rhombohedral MgCN2(01-12)/pyrochlore Gd2Ti2O7(100) junction
functional: ML-r²SCAN+rVV10 with HSE06 band edges
remark: 4f levels left out
valence band offset E_v(film) − E_v(substrate): 1.43 eV

polar orthorhombic ZrO2(100)/hexagonal WSe2(0001) junction
functional: ML-r²SCAN+rVV10 with HSE06 band edges
valence band offset E_v(film) − E_v(substrate): -3.05 eV

cubic GaSb(100)/tetragonal MgF2(100) junction, fit 2
functional: ML-r²SCAN+rVV10 with HSE06 band edges
valence band offset E_v(film) − E_v(substrate): 7.04 eV

α-NaFeO2-type KBiS2(10-14)/tetragonal CuInSe2(110) junction
functional: ML-r²SCAN+rVV10 with HSE06 band edges
valence band offset E_v(film) − E_v(substrate): -1.08 eV

rhombohedral TiNb3O6(10-11)/TiO2(112) [I41/amd] junction
functional: ML-r²SCAN+rVV10 with HSE06 band edges
valence band offset E_v(film) − E_v(substrate): 2.68 eV

orthorhombic BaAu2P4(001)/cubic SnTe(110) junction
functional: ML-r²SCAN+rVV10 with HSE06 band edges
valence band offset E_v(film) − E_v(substrate): -0.69 eV

orthorhombic Y3TaO7(110)/chalcopyrite MgGeAs2(001) junction
functional: ML-r²SCAN+rVV10 with HSE06 band edges
valence band offset E_v(film) − E_v(substrate): -3.22 eV

orthorhombic Ba2ZnAs2(010)/cubic KCl(100) junction
functional: ML-r²SCAN+rVV10 with HSE06 band edges
valence band offset E_v(film) − E_v(substrate): 4.55 eV

L-Mg2NF(001)/tetragonal Sr2TiO4(001) junction
functional: ML-r²SCAN+rVV10 with HSE06 band edges
valence band offset E_v(film) − E_v(substrate): 1.44 eV

tetragonal LaCuOSe(102)/inverse perovskite K3AuO(100) junction
functional: ML-r²SCAN+rVV10 with HSE06 band edges
valence band offset E_v(film) − E_v(substrate): 0.03 eV

α-NdB3O6(10-1)/α-GaF3(01-12) junction, fit 2
functional: ML-r²SCAN+rVV10 with HSE06 band edges
remark: 4f levels left out
valence band offset E_v(film) − E_v(substrate): 4.22 eV

triclinic HfZrO4(001) [baddeleyite (001)]/rhombohedral AlF3(10-11) junction
functional: ML-r²SCAN+rVV10 with HSE06 band edges
valence band offset E_v(film) − E_v(substrate): 3.31 eV

cubic RbI(110)/tetragonal LaOF(100) junction, fit 2
functional: ML-r²SCAN+rVV10 with HSE06 band edges
valence band offset E_v(film) − E_v(substrate): 0.61 eV

rhombohedral MgTiO3(01-12)/rhombohedral RbIO3(11-20) junction
functional: ML-r²SCAN+rVV10 with HSE06 band edges
valence band offset E_v(film) − E_v(substrate): -0.29 eV

P-4m2 HgCdTe2(100) [zincblende (110)] on Pm-3m KMgH3(100), fit 3
functional: ML-r²SCAN+rVV10 with HSE06 band edges
valence band offset E_v(film) − E_v(substrate): 1.11 eV

B1 HoN(100)/trigonal BaZnO2(10-10) junction
functional: ML-r²SCAN+rVV10 with HSE06 band edges
remark: 4f levels left out
valence band offset E_v(film) − E_v(substrate): 2.06 eV

R-3m RbErS2(0001) on P212121 Ag2SiO3(010)
functional: ML-r²SCAN+rVV10 with HSE06 band edges
remark: 4f levels left out
valence band offset E_v(film) − E_v(substrate): 1.14 eV

rhombohedral MgB9N(0001)/hexagonal BeO(10-10) junction
functional: ML-r²SCAN+rVV10 with HSE06 band edges
valence band offset E_v(film) − E_v(substrate): 3.62 eV

cubic BaZrO3(100)/orthorhombic PdSe2(001) junction
functional: ML-r²SCAN+rVV10 with HSE06 band edges
valence band offset E_v(film) − E_v(substrate): -1.20 eV

P-4m2 HgCdTe2(100) [zincblende (110)] on Fm-3m NaI(100)
functional: ML-r²SCAN+rVV10 with HSE06 band edges
valence band offset E_v(film) − E_v(substrate): 1.35 eV

R-3m NaYS2(0001) on P-3m1 La2O2Se(0001)
functional: ML-r²SCAN+rVV10 with HSE06 band edges
valence band offset E_v(film) − E_v(substrate): -0.27 eV

cubic CsCl(110)/tetragonal BaAl2Te4(100) junction
functional: ML-r²SCAN+rVV10 with HSE06 band edges
valence band offset E_v(film) − E_v(substrate): -1.81 eV

tetragonal CuGaTe2(110)/TlAs(110) [F-43m] junction
functional: ML-r²SCAN+rVV10 with HSE06 band edges
valence band offset E_v(film) − E_v(substrate): -0.08 eV

cubic PbTiO3(110)/trigonal TiS2(0001) junction
functional: ML-r²SCAN+rVV10 with HSE06 band edges
valence band offset E_v(film) − E_v(substrate): -0.29 eV

R-3m Al4C3(0001) on Pnma SrZrO3(001)
functional: ML-r²SCAN+rVV10 with HSE06 band edges
valence band offset E_v(film) − E_v(substrate): 3.09 eV

cubic Cu3NbS4(100)/cubic PbSe(100) junction
functional: ML-r²SCAN+rVV10 with HSE06 band edges
valence band offset E_v(film) − E_v(substrate): -1.13 eV

monoclinic Zn2V2O7(021)/zircon-type HfSiO4(101) junction
functional: ML-r²SCAN+rVV10 with HSE06 band edges
valence band offset E_v(film) − E_v(substrate): -0.55 eV

hexagonal AlN(11-20)/rhombohedral LiTaO3(11-20) junction
functional: ML-r²SCAN+rVV10 with HSE06 band edges
valence band offset E_v(film) − E_v(substrate): 1.33 eV

trigonal CaMg2Sb2(10-11)/hexagonal Ba4Ta2O9(0001) junction, fit 2
functional: ML-r²SCAN+rVV10 with HSE06 band edges
valence band offset E_v(film) − E_v(substrate): 3.48 eV

Immm Sr2PdO3(001) on Fm-3m SrTe(100)
functional: ML-r²SCAN+rVV10 with HSE06 band edges
valence band offset E_v(film) − E_v(substrate): -0.84 eV

monoclinic SrGa4O7(100)/rhombohedral Bi2GeTe4(0001) junction
functional: ML-r²SCAN+rVV10 with HSE06 band edges
valence band offset E_v(film) − E_v(substrate): -1.93 eV

tetragonal K2PtCl4(001)/cubic Na2Se(111) junction
functional: ML-r²SCAN+rVV10 with HSE06 band edges
valence band offset E_v(film) − E_v(substrate): -1.43 eV